Rough figures, taken from calculations and perturbed at random.

The 3D migration energy barrier Em for F migration by the interstitial mechanism in ZnS (F-43m, zinc-blende, charge -1), according to approximate HSE06 hybrid DFT, is 1.37 eV.
Approximate r2SCAN meta-GGA predicts the 3D migration energy barrier Em for migration of the He interstitial in TaLiO3 (R3c, rhombohedral, rhombohedral, net charge 0) to be 1.22 eV.
With exchange and correlation described by approximate HSE06 hybrid DFT, the E_mig along [0 0 1] for migration of the Sb interstitial in SnO2 (P4_2/mnm, tetragonal, rutile, net charge +5) (remark: In r2SCAN a form with the displaced host atom further from the guest, or the host further rearranged, lies up to 0.4 eV below the lowest compact form) is about 2.3 eV.
As for migration of the O interstitial in Co (P6_3/mmc, hexagonal, hcp), the (0 0 1) in-plane migration barrier with approximate r2SCAN meta-GGA comes out at 0.59 eV.
Question: For Cl migration by the interstitial mechanism in GaP (F-43m, zinc-blende, charge -1), what is the 3D migration energy barrier Em in approximate r2SCAN meta-GGA? Answer: 1.18 eV.
In this work, the 3D migration energy barrier Em for H migration by the interstitial mechanism in Rh (Fm-3m, fcc) at the approximate r2SCAN meta-GGA level is 0.11 eV.
Note on V_Ti-mediated Al_Ti diffusion in TiSi2 (Fddd, orthorhombic, C54): (0 0 1) in-plane migration barrier with approximate r2SCAN meta-GGA is 3.28 eV.
In approximate r2SCAN meta-GGA, the (0 0 1) in-plane migration barrier associated with migration of the Hf interstitial in GaN (doubly positive) (remark: In r2SCAN a form with the displaced host atom further from the guest, or the host further rearranged, lies up to 0.1 eV below the lowest compact form) is about 2.6 eV.
When migration of the Ti interstitial in MgO (net charge +4) (remark: In r2SCAN another form that isn't compact lies up to 0.3 eV below the one that the barrier counts from) is treated with approximate HSE06 hybrid DFT, the 3D migration energy barrier Em is 2.05 eV.
In the case of migration of the Br interstitial in SnO (P4/nmm, tetragonal, tetragonal, singly positive), the (0 0 1) in-plane migration barrier from approximate r2SCAN meta-GGA is 1.06 eV.
Q: What is the approximate HSE06 hybrid DFT E_mig along [0 1 0] for migration of the He interstitial in Al2O3 (C2/m, monoclinic, θ-phase, net charge 0)? A: 1.28 eV.
Using approximate r2SCAN meta-GGA, we find that the 3D migration energy barrier Em for V_Ir-mediated Ru_Ir diffusion in Ir is about 2.70 eV.
Result for V_Ti-mediated Si_Ti diffusion in TiO2 (I4_1/amd, tetragonal, anatase, net charge -4), approximate HSE06 hybrid DFT level, E_mig along [1 0 0]: about 2.67 eV.
Q: What is the approximate HSE06 hybrid DFT (1 0 0) in-plane migration barrier for Ge migration by the interstitial mechanism in ZrO2 (P21/c, monoclinic, charge +4)? A: 2.72 eV.
For the 3D migration energy barrier Em for V_Au-mediated Mn_Au diffusion in Au, the approximate r2SCAN meta-GGA value is 0.6 eV.
For reference, the approximate HSE06 hybrid DFT (0 0 1) in-plane migration barrier for migration of the Pt interstitial in BeO (P6_3mc, hexagonal, wurtzite, net charge 0) is 0.73 eV.
Checked the approximate HSE06 hybrid DFT (0 0 1) in-plane migration barrier for migration of the Hf interstitial in SiC (P6_3mc, hexagonal, 4H, net charge +4) and got about 2.03 eV.
